{"formula": "amorphous Si90Al7Y3 oxynitride with 9% N", "xc": "an ML model of a learned potential", "density [g/cm^3]": 2.4}
{"formula": "Cu₃BeS₄", "sg": "#121", "case": "S diffusion via vacancies, ion charge: -2, path: the easiest", "xc": "ML-HSE06 on a learned potential's paths", "migration energy [eV]": 1.0}
{"formula": "AlZn2Cu2", "sg": "P212121", "case": "Al and Cu on each other's sites, charge: 0", "xc": "ML-DFT (r2SCAN)", "formation energy of a close antisite pair [eV]": 0.6}
{"formula": "NaSm3GeS7", "sg": "P63", "case": "Ge vacancy", "xc": "ML-hybrid DFT (HSE06)", "remark": "further charges may be stable; 4f levels left out", "(0/1−) thermodynamic transition level above the valence band edge [eV]": 1.8}
{"formula": "Ti17CrO3", "sg": "R3m", "xc": "ML-DFT (r2SCAN)", "orientation-averaged linear expansion coefficient α(300 K) [×10⁻⁶ K⁻¹]": 8}
{"formula": "GaP(100)/ScGa₃ interface", "xc": "ML-r2SCAN with HSE06 band edges", "remark": "this method failed a lab check", "φ_Bn [eV]": 0.9}
{"formula": "LuTaO₄", "sg": "#15", "case": "Zr incorporated on the Lu sublattice", "xc": "ML-r2SCAN with HSE06 band edges", "remark": "further charges may be stable", "(0/1−) thermodynamic transition level above the valence band edge [eV]": 5.4}
{"formula": "SmAgTeO₄", "sg": "#113", "xc": "ML-DFT (r2SCAN)", "remark": "4f levels left out", "predicted E_g [eV]": 2.0}